Task: estimate the ML-DD-RSH-CAM result for the point defect H_i in Cd1 Ni1 O2 in No. 166 (remark: further charges may be stable).
Answer: transition level above valence band (+1/0) 2.77 eV